Rough figures, taken from calculations and perturbed at random

We ran approximate r2SCAN on Y(In) diffusing via V(In) in the -3 charge state in InP (zinc-blende) and found that its migration energy (in all three dimensions) is 2.25 eV.